Surrogate-model predictions.

1. non-crystalline TiYOx (Ti:Y = 92:8): ML-r2SCAN+rVV10 (remark: a learned potential made the glass) average cation coordination 5.80
2. Ge3Se7 (space group Cc): ML-r2SCAN and r2SCAN+rVV10 vibrational part of the static dielectric constant 2.04
3. ZnCuAcAs2 (space group P3m1): ML-r2SCAN+SOC energy separation of the spin-split valence bands 0.07 meV
4. Ru12Ag2Ga25Zn3 (space group Fdd2): ML-DFT-r2SCAN largest intraband plasma frequency 2.22 eV